Learned estimates of DFT results for real and hypothetical materials (not first-principles results)

1. In0.5Al0.5As/In0.5Al0.5As0.625Sb0.375 on InP(001): ML-HSE06+SOC (remark: this method failed a lab check) conduction band offset E_c(In0.5Al0.5As0.625Sb0.375) − E_c(In0.5Al0.5As) 0.17 eV
2. PtZn–Cd2SeTe(110) interface: ML-r²SCAN with HSE06 band edges (remark: this method failed a lab check) E_c − E_F at the interface -0.07 eV
3. CrNbO5 (P1): ML-r²SCAN+U and HSE06 static k value 19.0
4. Zr3PbO7 (#11), antisite Zr on the Pb sublattice (ZrPb), in the growth that favours it most: ML-r²SCAN with HSE06 band edges (remark: further charges may be stable) formation energy with the Fermi level at midgap 0.62 eV
5. Sr2NI(11-20) on a 6H SiC(10-10) substrate: ML-r²SCAN+rVV10 (remark: this method failed a lab check) ideal work of separation (W_sep) 1.89 J/m²
6. HfGeO4 (I41/amd): ML-r²SCANh (remark: without LO-TO splitting) highest-frequency Γ mode without LO–TO splitting 911 cm^-1
7. non-crystalline Fe-B-Cr-Co (14 at.% B, 8 at.% Cr and 5 at.% Co, balance Fe): ML-r2SCAN (remark: a learned potential made the glass) gravimetric density 7.42 g/cm3
8. fcc Cu, single gallium impurity atom: ML-r2SCAN ΔH_sol (elemental solute reference) -0.45 eV
9. weberite Ca2Sb2O7: ML-r²SCAN+rVV10 effective hole mass 2.13 m0
10. Na4Cu2Se3O12 (I41/a): ML-r²SCAN+U+rVV10 E_form -1.25 eV/atom
11. SnMgTeO6 (#163), tin–tellurium anti-site defect pair, charge: 0: ML-r2SCAN formation energy of a pair of neighbouring anti-site defects 2.00 eV
12. glassy Mg-Al-La-Si-O (cation ratio Mg:Al:La:Si = 55:31:10:4): an ML model of a learned potential specific mass 3.42 g/cm3